Estimated by a model fitted to DFT

surrogate r2SCAN+rVV10 gives P63/mmc AlTi4N3(0001) on P63/mmc Tc(10-11) an interface separation energy of 5.8 J/m2.